Machine-learning estimates for real and hypothetical materials (not calculations).

Ho2OSe2 (P21/c), at 300 K / ML-r2SCAN meta-GGA / lattice thermal conductivity κ_l in the absence of isotopic disorder 2.79 W/m-K
stack with a mixed oxide of sodium (75%) and thallium (25%) between amorphous SiO2 and amorphous HfO2 / ML-r2SCAN meta-GGA (remark: a learned potential made the glass; this method failed a lab check; the HfO2 is largely crystalline) / V_t shift -1.525 V
AuPd2CaSi (No. 107) / ML-r2SCAN meta-GGA / estimated band gap 0.00 eV
aluminium diboride-type ScB2 (10−11) with a CuAu (101) overlayer / ML-r2SCAN+rVV10 (remark: this method failed a lab check) / work of separation 2.78 J m⁻²
(101) CoReV surface (No. 63) / ML-r2SCAN meta-GGA / surface energy γ 3.12 J m⁻²
FeTl3I5 (No. 51) / ML-r2SCAN+U+rVV10 / hole effective mass m_h* 2.23 m₀
MgTiB2O6 (No. 57), T/K = 300 / ML-r2SCAN meta-GGA / lattice thermal conductivity κ_l in the absence of isotopic disorder 9.3 W/m-K
SnGeAu2F12 (No. 2) / ML-r2SCAN+rVV10 / estimated band gap 1.88 eV
Ga2Ir2Mg (No. 164) / ML-r2SCAN meta-GGA / average linear thermal expansivity at T = 300 K 9.8 ×10⁻⁶ K⁻¹
SrVMnP2 (I-4m2), (103) surface / ML-r2SCAN meta-GGA / surface energy γ 0.91 J m⁻²
Os4PrSi12 (No. 204) / ML-r2SCAN meta-GGA (remark: 4f levels left out) / estimated band gap 0.00 eV
NaCrSe2O6 (No. 143) / ML-PBEsol+U / ε(0) 8.2
glassy Se47Te34Si19 / an ML model of a learned potential / density 4.14 g cm⁻³
La2Hf3Mo4 (P-3m1), (10-13) surface / an ML model of the study of adsorption in HSE06+D4 (starting from r2SCAN's structures) / O adsorption energy (HSE06+D4) -3.26 eV
CaZnPd2Se2O12 (P-1), Pd vacancy / ML-r2SCAN with HSE06 band edges (remark: further charges may be stable) / (0/−) acceptor level above the valence band 1.69 eV
Zn3MgPd (No. 11) / ML-r2SCAN meta-GGA / bulk modulus B_0 92 GPa